Machine-learning estimates, not calculations

| crystal | method | remark | work of separation [J/m²] |
|---|---|---|---|
| cubic PtSn2 (110)/cubic Pt (100) junction | surrogate r2SCAN+rVV10 | - | 3.17 |
| I4/m Ti5Te4(110) on Pnma Ni2Ge(100) | surrogate r2SCAN+rVV10 | - | 1.66 |
| rhombohedral ScAlCO (01-12)/cubic Tl2PtCl6 (110) junction | surrogate r2SCAN+rVV10 | - | 1.03 |
| Pnma CaH2(011) on I-42m Zr3GeO8(101) | surrogate r2SCAN+rVV10 | - | 1.86 |
| Ti5Si3 (10−10) covered by Ir (111) | surrogate r2SCAN+rVV10 | this method has passed no lab check, and failed one on pairs that react | 5.53 |
| rhombohedral Ni3C (01-12)/cubic Al (111) junction | surrogate r2SCAN+rVV10 | - | 4.29 |
| tetragonal Mo2N (100)/trigonal Sc2C (0001) junction | surrogate r2SCAN+rVV10 | - | 3.59 |
| rhombohedral BaSnF6 (10-10)/tetragonal CaO2 (001) junction | surrogate r2SCAN+rVV10 | - | 0.37 |
| cubic Ta (110)/trigonal SnS2 (0001) junction | surrogate r2SCAN+rVV10 | this method failed a lab check: work of separation | 3.69 |
| cubic TiIr3 (110)/rhombohedral CuRhO2 (10-14) junction | surrogate r2SCAN+rVV10 | this method failed a lab check: work of separation | 3.34 |
| cubic Au (111)/cubic BaF2 (110) junction | surrogate r2SCAN+rVV10 | this method failed a lab check: work of separation | 0.41 |
| NiSi (111) covered by Cd (0001) | surrogate r2SCAN+rVV10 | this method has passed no lab check, and failed one on pairs that react | 1.6 |
| monoclinic SrBi2O4 (100)/tetragonal HfSiO4 (100) junction | surrogate r2SCAN+rVV10 | - | 0.48 |
| hexagonal MgB2 (10-11)/hexagonal BaNiO3 (10-10) junction | surrogate r2SCAN+rVV10 | this method failed a lab check: work of separation | 1.7 |
| cubic NdMg2 (111)/cubic TbHg (100) junction | surrogate r2SCAN+rVV10 | - | 2.34 |
| Fm-3m Th(100) on Cmc21 Si2N2O(110) | surrogate r2SCAN+rVV10 | this method failed a lab check: work of separation | 2.56 |
| cubic Mo3Si (100)/tetragonal Ti4O5 (001) junction | surrogate r2SCAN+rVV10 | - | 3.08 |
| monoclinic Ni5Ge3 (100)/cubic TiW (100) [bcc (100)] junction | surrogate r2SCAN+rVV10 | - | 4.98 |
| Fm-3m Cu(100) on C2/m As2Te3(201) | surrogate r2SCAN+rVV10 | this method failed a lab check: work of separation | 1.4 |
| F-43m BN(100) on Cmcm MgTi2O5(110) | surrogate r2SCAN+rVV10 | - | 2.29 |
| orthorhombic K2SO4 (100)/cubic MgAl2O4 (111) junction | surrogate r2SCAN+rVV10 | - | 1.85 |
| C2/m NbTe2(20-1) on Pm-3m HfIr3(111) | surrogate r2SCAN+rVV10 | - | 1.89 |
| orthorhombic HfSi2 (001)/monoclinic TaSb2 (20-1) junction | surrogate r2SCAN+rVV10 | - | 1.84 |
| orthorhombic NiB (010)/cubic GaP (110) junction | surrogate r2SCAN+rVV10 | this method failed a lab check: work of separation | 1.34 |